Machine-learning estimates, not calculations

We ran ML-estimated DFT-HSE06 on B on C's site next to Be on Si's site in 3C-SiC (F-43m) and found that its E_b for (B_{C}-Be_{Si})⁺² from B_{C}⁺¹ + Be_{Si}⁰ + h⁺ (positive if bound) is 2.46 eV.
When Sc on Ga's site next to Y on Ga's site in wurtzite GaN (P63mc) is calculated with ML-predicted DFT-HSE06, the E_b for (Sc_{Ga}-Y_{Ga})⁰ from Sc_{Ga}⁰ + Y_{Ga}⁰ (positive if bound) is 0 eV.
When a potassium interstitial defect adjacent to a scandium substitutional on aluminum in 2H-AlN is calculated with ML-estimated DFT-HSE06, the E_b for (Sc_{Al}-Kᵢ)⁺¹ from Sc_{Al}⁰ + Kᵢ⁺¹ (positive if bound) is 0.18 eV.
We ran ML-estimated DFT-HSE06 on a hydrogen interstitial defect adjacent to a boron substitutional on hafnium in monoclinic HfO₂ and found that its E_b for (B_{Hf}-Hᵢ)⁺¹ from B_{Hf}⁰ + Hᵢ⁺¹ (positive if bound) is 1.03 eV.
We ran ML-estimated DFT-HSE06 on a copper interstitial defect adjacent to an antimony substitutional on aluminum in theta-Al₂O₃ and found that its E_b for neutral pair from neutral constituents (positive if bound) is 1.38 eV.
We ran estimated DFT-HSE06 on a lanthanum substitutional on hafnium adjacent to a barium substitutional on zirconium in HfZrO₄ (Pc, monoclinic) (an ordered alloy) and found that its E_b for (Ba_{Zr}-La_{Hf})⁺² from Ba_{Zr}⁺¹ + La_{Hf}⁺¹ (positive if bound) is 0.27 eV.
When a titanium substitutional on gallium adjacent to a silver substitutional on gallium in beta-Ga₂O₃ (C2/m, monoclinic) is calculated with surrogate DFT-HSE06, the E_b for (Ag_{Ga}-Ti_{Ga})⁻¹ from Ag_{Ga}⁻² + Ti_{Ga}⁺¹ (positive if bound) is 1.1 eV.
When gold hopping between interstitial positions in YOF (R-3m, rhombohedral) (rhombohedral, q = +1) is calculated with ML-predicted DFT-r2SCAN, the migration barrier is 1.35 eV.
When phosphorus hopping between interstitial positions in MoS₂ (P6₃/mmc, hexagonal) (bulk 2H, q = 0) is calculated with ML-estimated DFT-r2SCAN, the migration barrier is 0.81 eV.
When palladium hopping between interstitial positions in Cu₂O (Pn-3m, cubic) (cuprite, q = +3) is calculated with surrogate DFT-HSE06, the migration barrier is 0.88 eV.
We ran ML-predicted DFT-HSE06 on a sodium substitutional on silicon adjacent to a carbon substitutional on oxygen in alpha-quartz SiO₂ and found that its E_b for (C_{O}-Na_{Si})⁻⁵ from C_{O}⁻² + Na_{Si}⁻³ (positive if bound) is -3.52 eV.
When migration of the Ge_{Mg}–V_{Mg} pair in MgO (Fm-3m, cubic) (rock-salt, q = -2) is calculated with ML-predicted DFT-r2SCAN, the migration barrier is 2.25 eV.